# Properties predicted by machine learning for materials that may not exist (not calculations)

Within ML-DFT-r2SCAN, the (111) surface of La2Ag6H (Fm-3m) is found to have a work function φ of 3.41 eV.
Within ML-DFT-r2SCAN, glassy Si-Mg-Y-B-O (cation ratio Si:Mg:Y:B = 47:32:17:4) (remark: a learned potential made the glass) is found to have a static dielectric constant of 8.2.
Within ML-r²SCAN+rVV10, amorphous Ge33Si6Te61 (remark: a learned potential made the glass) is found to have a formation energy per atom of 0.05 eV per atom.
Within ML-DFT-r2SCAN, a (170)-oriented surface of Si₃Mo₂Al₂ (Cmmm, orthorhombic) is found to have a work function φ of 4.47 eV.
A substitutional Sb impurity at the Ge site (SbGe) in CdGeAsP (Cc, monoclinic) was studied in ML-DD-RSH-CAM (remark: further charges may be stable), where its trap level Et − Ev (+/0) equals 1.12 eV.
melt-quenched amorphous Fe-P-Ni (27 at.% P and 17 at.% Ni, balance Fe) was studied in ML-DFT-r2SCAN (remark: a learned potential made the glass), where its mass per unit volume equals 7.12 g/cm^3.
Within ML-DFT-r2SCAN, crystalline Ir3Ti on amorphous HfSiO4 with 2 O/nm² between them (remark: a learned potential made the glass) is found to have an unrelaxed work of separation of 1.90 J/m^2.
Within ML-r²SCAN+rVV10 with HSE06 band edges, P-3m1 La2O3(0001) on Pm-3m BaSnO3(100) is found to have a valence band offset (La₂O₃ relative to BaSnO₃) of 0.59 eV.
FrCrF₄ (P6̄2m, hexagonal) was studied in ML-r²SCAN+U, where its ΔHf equals -3.10 eV per atom.
Within ML-r²SCAN+rVV10, an isolated Fe impurity in elemental bismuth-II is found to have a heat of solution with respect to the pure elemental solute of 1.71 eV.
Co₃O₂Sn (Cmmm, orthorhombic) was studied in ML-DFT-r2SCAN, where its Drude plasma frequency equals 2.67 eV.
Within ML-HSE06 + SOC, the ZnCdSe (Zn content 43.75%)/ZnCdSe (Zn content 50%) interface (substrate: HgTe(001)) (remark: this method failed a lab check) is found to have a valence band offset (Zn₀.₄₃₇₅Cd₀.₅₆₂₅Se relative to Zn₀.₅Cd₀.₅Se) of -0.02 eV.